Estimates, from a fitted model

# ML-estimated fundamental gap [electronvolts]; ML-estimated formation enthalpy [eV atom⁻¹]; ML-estimated Knoop hardness [GPa]; ML-estimated heat conductivity [W m⁻¹ K⁻¹]; ML-estimated volume per atom [Å³]
Ag4.46Ba6Sn2.54O16: 1.25 -1.91 5.9 1.6 15.47
Dy3EuWO9: 3.14 -3.48 10 2.0 13.18
Ca2YSb0.06Ta0.94O6: 4.54 -3.49 8 2.8 13.07
Cd3N2: 0.41 0.25 3.7 6.5 15.48
BaLa0.8Y1.2NiO5: 2.38 -3.05 6.7 2.2 14.18
AgO6ScSe2: 4.13 -1.59 2.8 1.3 14.66
Sc0.9Fe0.1CuSr0.05O2: 3.40 -2.55 5.9 3.8 12.66
Ca0.94Pr1.06CoO4: 1.89 -2.78 7.9 2.9 12.31
Y3Cu0.8Ag0.2SiS7: 2.58 -1.75 5.3 1.1 20.0
Rb0.9Cs0.1TbSe2: 2.94 -1.97 1.6 1.8 30.8
Sr2CdS0.08Te0.92O6: 3.95 -2.29 6.2 2.1 13.58
CeO6PdSr2: 1.88 -2.64 7.8 2.8 13.70
CsO7S2Sb: 4.66 -1.64 2.2 1.3 16.89
Sr0.3Ba2.7P3ClO10: 6.98 -3.09 3.2 1.5 16.26
Cs3Er2Cl9: 6.88 -2.57 0.71 0.75 31.9
SrSb4S7: 1.50 -0.63 1.2 0.9 24.8
Rb2Fe2B2O7: 2.41 -2.18 5.5 3.4 15.00
hexagonal KHg0.94Mg0.06As [P63/mmc]: 0.21 -0.40 1.3 1.1 29.2
Bi5LiNi4O12: 2.48 -1.29 4.4 1.8 13.28
Zn0.89Mn0.11O: 3.29 -1.82 4.9 10 12.11
Cl6Pb4Se: 2.89 -1.09 0.49 0.42 27.1
Cs2H6Sn: 3.61 -0.17 1.2 1.3 20.6
Sn0.3Ge0.7Se: 1.00 -0.34 1.0 0.8 24.3
Ba3Ca4O4P2: 1.89 -2.38 4.2 1.6 22.2